Surrogate-model predictions

Compound; Theory; Remark; Work of separation [J/m²]
WC(101̄0) [P6̄m2]/SnF₃(100) [Fm3̄m]; surrogate r²SCAN+rVV10; this method failed a lab check: work of separation; 0.8
Sc₂C(0001) [P3̄m1]/NiSi₂(111) [Fm3̄m]; surrogate r²SCAN+rVV10; -; 3.2
MgWO₄(010) [P2/c]/Na₃AgO₂(011) [Ibam]; surrogate r²SCAN+rVV10; -; 0.7
Hf(0001) [P6₃/mmc]/Xe(111) [Fm3̄m]; surrogate r²SCAN+rVV10; this method failed a lab check: work of separation; 0.2
Al₂Ge₂O₇(110) [C2/c]/CuGaS₂(103) [I4̄2d]; surrogate r²SCAN+rVV10; -; 1
Ca₃WO₆(001) [P2₁/c]/RbGeI₃(110) [Pm3̄m]; surrogate r²SCAN+rVV10; -; 0.3
PtCoO₂(0001) [R3̄m]/ZrGeO₄(001) [I4₁/a]; surrogate r²SCAN+rVV10; this method failed a lab check: work of separation; 2.7
Fe(110) on TiO2(001) (anatase structure); surrogate r²SCAN+rVV10; this method failed a lab check: a work of adhesion's change between two substrates; 1.9
Sr₂TiO₄(001) [I4/mmm]/AgScSe₂(101̄4) [P3̄m1]; surrogate r²SCAN+rVV10; -; 0.9
Y₂Ge₂O₇(001) [P4₃2₁2]/ZnWO₄(010) [P2/c]; surrogate r²SCAN+rVV10; -; 1.2
Im-3m Cr(100) on Pm-3n Cr3Si(110); surrogate r²SCAN+rVV10; -; 4.7
BaNbO₃(100) [Pm3̄m]/AgBr(100) [Fm3̄m]; surrogate r²SCAN+rVV10; this method failed a lab check: work of separation; 1.3